At the ML-DFT (PBEsol) level, ZnBa3Ge2 (space group Fd-3m) shows an intrinsic resistivity at 300 K of 187 μΩ cm. At the ML-DFT (r2SCAN) level, Sn4Co8Y3 (space group P6_3mc) shows an intrinsic resistivity at 300 K of 147 μΩ cm. According to ML-PBEsol + spin-orbit coupling, Fe9Si (space group Pmn21) has an intrinsic resistivity at 300 K of 37.4 μΩ cm. According to ML-DFT (r2SCAN), VSeCr2 (space group Fm-3m) has an intrinsic resistivity at 300 K of 30.5 μΩ cm. At the ML-DFT (r2SCAN) level, Sc5Sb4Te (space group I4/m) shows an intrinsic resistivity at 300 K of 20.2 μΩ cm. According to ML-DFT (PBEsol), Rh2CoAl (space group Fm-3m) has an intrinsic resistivity at 300 K of 9.2 μΩ cm. According to ML-DFT (r2SCAN), HgTa5 (space group C2/m) has an intrinsic resistivity at 300 K of 35.6 μΩ cm. According to ML-DFT (r2SCAN), Ir6TmTe8 (space group Fm-3m) has an intrinsic resistivity at 300 K of 132 μΩ cm. At the ML-DFT (r2SCAN) level, Ba2CuAs2Pt2F (space group Pmmn) shows an intrinsic resistivity at 300 K of 51 μΩ cm. According to ML-DFT (r2SCAN), Rh6Ni7Co3Hf9Y3 (space group P2/m) has an intrinsic resistivity at 300 K of 40.3 μΩ cm. At the ML-DFT (r2SCAN) level, Cu18YNaGe8 (space group Cc) shows an intrinsic resistivity at 300 K of 32.0 μΩ cm. According to ML-DFT (PBEsol), CrSiSn3Te4 (space group Cm) has an intrinsic resistivity at 300 K of 107 μΩ cm. At the ML-DFT (r2SCAN) level, Rh2Pd5 (space group C2/c) shows an intrinsic resistivity at 300 K of 19.8 μΩ cm. According to ML-DFT (r2SCAN), Ca2Ni6Ge3 (space group R-3c) has an intrinsic resistivity at 300 K of 50 μΩ cm. According to ML-DFT (r2SCAN), FeCoGe2Pt (space group Cm) has an intrinsic resistivity at 300 K of 40.8 μΩ cm. According to ML-DFT (r2SCAN), ZnCuTi4 (space group I422) has an intrinsic resistivity at 300 K of 99 μΩ cm. According to ML-DFT (r2SCAN), ZnLa4S2 (space group Cmcm) has an intrinsic resistivity at 300 K of 127 μΩ cm. At the ML-DFT (r2SCAN) level, Zr3Hf2BSi2N (space group C2/c) shows an intrinsic resistivity at 300 K of 83 μΩ cm. According to ML-DFT (r2SCAN), Sc3MgC4 (space group P6_3/mmc) has an intrinsic resistivity at 300 K of 40.0 μΩ cm. According to ML-PBEsol + spin-orbit coupling, Pt5GeB (space group P4/mmm) has an intrinsic resistivity at 300 K of 31.7 μΩ cm. At the ML-DFT (r2SCAN) level, Al2Ni2ScSi (space group P-62m) shows an intrinsic resistivity at 300 K of 15.1 μΩ cm. At the ML-DFT (r2SCAN) level, InBa4O (space group I4_1/a) shows an intrinsic resistivity at 300 K of 128 μΩ cm. At the ML-DFT (r2SCAN) level, WNiFe10Al2Ta4 (space group P6_3/mmc) shows an intrinsic resistivity at 300 K of 103 μΩ cm. At the ML-DFT (r2SCAN) level, Pd2CaPt (space group Fm-3m) shows an intrinsic resistivity at 300 K of 16.3 μΩ cm. At the ML-DFT (r2SCAN) level, Sn2BeN2 (space group P1) shows an intrinsic resistivity at 300 K of 25.6 μΩ cm. According to ML-PBEsol + spin-orbit coupling, EuGdAg2Bi3 (space group Pmma) has an intrinsic resistivity at 300 K of 57 μΩ cm. At the ML-DFT (r2SCAN) level, ScTbGeSiH2 (space group Amm2) shows an intrinsic resistivity at 300 K of 26.3 μΩ cm. According to ML-PBEsol + spin-orbit coupling, CaSb (space group P-62m) has an intrinsic resistivity at 300 K of 46 μΩ cm. According to ML-DFT (r2SCAN), Zn4CoY (space group Pmma) has an intrinsic resistivity at 300 K of 54 μΩ cm. At the ML-DFT (r2SCAN) level, Nb2Li6Si (space group P-3m1) shows an intrinsic resistivity at 300 K of 35.6 μΩ cm. At the ML-DFT (r2SCAN) level, Rh9Ru4Ag2Al2 (space group F-43m) shows an intrinsic resistivity at 300 K of 31.1 μΩ cm. According to ML-DFT (r2SCAN), TaTi7N8 (space group Fm-3m) has an intrinsic resistivity at 300 K of 22.9 μΩ cm.